Task: estimate the ML-r2SCAN+rVV10 result for a film of ferroelectric orthorhombic HfO2 (100) on tetragonal TiAl (101) (remark: this method failed a lab check).
Answer: work of separation 2.53 J m-2

Task: estimate the ML-r2SCAN with HSE06 band edges result for NbPt2 on CdSe(000-1) (remark: this method failed a lab check).
Answer: n-SBH 0.30 eV

Task: estimate the ML-r2SCAN+rVV10 result for P2N7H12Cl [P-1].
Answer: conduction-band effective mass 0.55 m_e

Task: estimate the ML-r2SCAN+rVV10 result for barium lanthanum gallium telluride (Ba2LaGaTe5) [Cmc2_1].
Answer: bulk modulus 31.3 GPa

Q: What does ML-DFT (r2SCAN) give for V12Al3Ge [Pmmm]?
A: The bulk modulus is 152 GPa.

Task: estimate the ML-DFT (r2SCAN) result for Y and Na on each other's sites in NaY2PS2 [P-3m1] (charge: 0).
Answer: antisite pair formation energy (nearby sites) 1.00 eV

Task: estimate the ML-r2SCAN+D4 result for Ti6HgC5S2 [P-3m1].
Answer: enthalpy of formation -1.04 eV/atom

Q: What does ML-DFT (r2SCAN) give for a neutral Ni vacancy in Na6Hf3Tl2Ni6As3 [P-6m2] (Ni-rich)?
A: The formation energy is 0.75 eV.

Q: What does ML-r2SCAN+rVV10 give for C9H9Cl2NO [P-1]?
A: The bulk modulus is 12.8 GPa.

Q: What does ML-hybrid DFT (HSE06) give for indium oxide (InO) [Immm]?
A: The ε_inf is 5.10.

Q: What does ML-DFT (r2SCAN) give for melt-quenched amorphous Co-Zr-Nb (22 at.% Zr and 9 at.% Nb, balance Co) (remark: a learned potential made the glass; the modulus is about 15% above a fully relaxed glass's)?
A: The Young's modulus E is 127 GPa.

Q: What does ML-hybrid DFT (HSE06) give for K3InAs2 [Ibam]?
A: The estimated band-gap energy is 1.16 eV.